Estimates, from a fitted model

ML-estimated fundamental gap [electronvolts]
HfCrAgS4 = 1.31
Rb15CoSb2P3O21 = 3.05
LiCdSbO3 = 3.22
Rb3H15Mo3F3O4 = 3.65
InSb2Te4I = 0.75
KTb0.98Eu0.02Te2 = 2.23
Tb1.3Er0.7CrSbO7 = 2.81
SrReF9 = 3.56